Estimated by a model fitted to DFT

- LaPb3(111) grown on CaF2(111): estimated r2SCAN+rVV10 (remark: this method failed a lab check: work of separation) work of separation (WoS) 0.44 J/m²